Ta2Co9Cu (P4/mmm) was studied in ML-r²SCAN, where its reflection dip wavelength λ_dip equals 484 nm.
Within ML-r²SCAN, PtMgTa2C (P4/mmm, no. 123) is found to have a reflection dip wavelength λ_dip of 526 nm.
Zr5As4 (R-3m) was studied in ML-r²SCAN, where its reflection dip wavelength λ_dip equals 438 nm.
Pd3Al6MnTa2Zr3 (P-3, no. 147) was studied in ML-r²SCAN, where its reflection dip wavelength λ_dip equals 492 nm.
CoY2Sb6 (Cmmm, no. 65) was studied in ML-r²SCAN, where its reflection dip wavelength λ_dip equals 465 nm.
Within ML-r²SCAN, ScGaIn (P-6m2) is found to have a reflection dip wavelength λ_dip of 510 nm.
Gd2FeSnGePd3Rh (R3m, no. 160) was studied in ML-r²SCAN, where its reflection dip wavelength λ_dip equals 497 nm.
Within ML-r2SCAN+rVV10, Ca3SeTe4 (I4/mmm, no. 139) is found to have a reflection dip wavelength λ_dip of 469 nm.
Li2Be17InPd7 (C2/m) was studied in ML-r²SCAN, where its reflection dip wavelength λ_dip equals 467 nm.
CdGa2RuAs4 (I-42m) was studied in ML-r²SCAN, where its reflection dip wavelength λ_dip equals 555 nm.
Within ML-r²SCAN, Ni2YCaAs2 (P-3m1, no. 164) is found to have a reflection dip wavelength λ_dip of 430 nm.
Sn3InAu4La2 (P-4m2, no. 115) was studied in ML-r²SCAN, where its reflection dip wavelength λ_dip equals 557 nm.
Within ML-r²SCAN, Sr3IrIn3Si2 (P-62m) is found to have a reflection dip wavelength λ_dip of 442 nm.
ZnCo2La (R-3m, no. 166) was studied in ML-r²SCAN, where its reflection dip wavelength λ_dip equals 485 nm.
Within ML-r²SCAN, CuSn7 (P3) is found to have a reflection dip wavelength λ_dip of 561 nm.
Within ML-r²SCAN, Pd4CuAl3 (P4/mmm) is found to have a reflection dip wavelength λ_dip of 423 nm.